# Predictions of a model fitted to DFT for possibly hypothetical materials (not first-principles results)

HfTa8Cr2 [C2/m] by ML-r²SCAN => plasma frequency 3.84 eV
Ni5Zn4 [Immm] by ML-r²SCAN => plasma frequency 4.77 eV
Sr2ScGaO5 [Ima2], N_O defect by ML-DD-RSH-CAM (remark: further charges may be stable) => transition level above valence band (0/-1) 2.69 eV
CuAlSnSe4(301) surface [I-4] by ML-r²SCAN => ionization energy 5.52 eV
DyAuZn5 [P4/mmm] by ML-r²SCAN (remark: 4f levels left out) => estimated band gap 0.00 eV
Mg5ZrIr6 [Cmmm] by ML-r²SCAN => formation energy -0.52 eV per atom
amorphous SiO2–HfO2 dielectric stack incorporating a layer of Yb–Sn–O with cation fractions of 75% Yb and 25% Sn by ML-r²SCAN (remark: a learned potential made the glass; this method failed a lab check; the HfO2 is largely crystalline) => threshold shift -0.196 V
Mg2SbN3 [Cmc21], C_N defect by ML-HSE06 (remark: further charges may be stable) => transition level above valence band (0/-1) 1.54 eV